crystal & space group & case & method & remark & result \\
\hline
(203̄) Al₂ZnGa₂Ag₄Pd₄ surface & P1̄ & - & an ML model of the study of adsorption in HSE06+D4 (starting from r2SCAN's structures) & - & energy of adsorption of hydrogen from D4-corrected HSE06 -0.25 eV \\
CuInS₂(103) (I4̄2d) with a RbLuS₂(101̄4) (R3̄m) overlayer & - & - & ML-r2SCAN+rVV10 with HSE06 band edges & - & VBO (RbLuS₂ − CuInS₂) -0.59 eV \\
β-Al₂O₃/β-(AlₓGa₁₋ₓ)₂O₃ (x = 0.625) heterostructure on β-Ga₂O₃(001) & - & - & an ML model of a dielectric-dependent hybrid with spin–orbit coupling & this method failed a lab check & CBO (β-Al₁.₂₅Ga₀.₇₅O₃ − β-Al₂O₃) -0.69 eV \\
Ga₂AsSb(001) contacted by Fe₃Si & - & - & ML-r2SCAN with HSE06 band edges & this method failed a lab check & Φ_Bn 0.11 eV \\
La₂InScSe₆ & P3 & at T = 300 K & ML-r2SCAN+rVV10 & - & k_L (no isotope scattering) 1.04 W/m·K \\
LaRh(010) (Cmcm) on top of SiC(110) (F4̄3m) & - & - & ML-r2SCAN+rVV10 with HSE06 band edges & this method failed a lab check & Φ_Bn 0.69 eV \\
HfO₂(110) (Fm3̄m) with a ZrS₂(0001) (P3̄m1) overlayer, lattice match 2 & - & - & ML-r2SCAN+rVV10 with HSE06 band edges & - & VBO (ZrS₂ − HfO₂) -0.31 eV \\
1L-Bi₂Se₃ in contact with V(110) & - & - & ML-r2SCAN+rVV10 & - & W_ad (unrelaxed) 5.54 J m⁻² \\
La₇In₁₄PtAu & Immm & - & ML-DFT-r2SCAN & - & estimated VBM–CBM gap 0.00 eV \\
glassy 74Ta₂O₅-13Nb₂O₅-13Ga₂O₃ (mol%) & - & - & ML-r2SCAN with HSE06's shift & a learned potential made the glass; this method failed a lab check & estimated optical band gap E_g from the Tauc plot 4.53 eV \\
CrZr gate electrode on a-HfSiO₄ & - & - & ML-DFT-r2SCAN & a learned potential made the glass & W_sep (unrelaxed) 2.52 J m⁻² \\
Mg₂Zn₁₇ & R3̄m & - & ML-r2SCAN+rVV10 & - & ΔH_f -0.02 eV atom⁻¹ \\
Sr₂Zr₃Si₄ & P2₁/c & - & ML-DFT-r2SCAN & - & Drude plasma energy ħΩ_p 1.74 eV \\
3C-SiC(110) contacted by Y₂Au & - & - & ML-DFT-r2SCAN & - & specific interfacial energy 1.50 J m⁻² \\
Sr₃Sn₂O₇(100) (Cmcm) with a ZnP₂(001) (P4₃2₁2) overlayer & - & - & ML-r2SCAN+rVV10 with HSE06 band edges & - & VBO (ZnP₂ − Sr₃Sn₂O₇) 2.18 eV \\
KCuVSe₃ & Pnma & - & ML-DD-RSH-CAM with spin-orbit coupling & - & estimated VBM–CBM gap 1.29 eV \\
K6Cu3P7N3O20 & P21/c & - & ML-vdW-DF3-opt2 & - & estimated VBM–CBM gap 0.71 eV \\
CaTi₅O₇ & P2₁/m & - & ML-r2SCAN+U & - & m_e* 1.95 mₑ \\
Ba₂Lu₂Se₅ & Cmc2₁ & - & ML-G0W0 with spin-orbit coupling & - & estimated VBM–CBM gap 2.67 eV \\
Ca2GeTe4 & I-42m & - & ML-DFT-HSE06 & - & estimated VBM–CBM gap 1.53 eV \\
ZnSe & C2/m & (11-2) surface, from the bulk band edges & ML-DFT-r2SCAN & - & ionisation energy 5.88 eV \\
MnHfTiO₆ & P4₂nm & - & ML-r2SCAN+U & - & shear modulus μ 114 GPa \\
AgBe₂GaSe₄ & I4̄2m & silver vacancy (VAg) & ML-r2SCAN+rVV10 with HSE06 band edges & further charges may be stable & E(0/-1) - E_VBM 0.15 eV \\
In₀.₃₁₂₅Ga₀.₆₈₇₅P₀.₄₃₇₅Sb₀.₅₆₂₅/InAs heterostructure on InP(001) & - & - & ML-HSE06 with spin–orbit coupling & this method failed a lab check & CBO (InAs − In₀.₃₁₂₅Ga₀.₆₈₇₅P₀.₄₃₇₅Sb₀.₅₆₂₅) -0.75 eV \\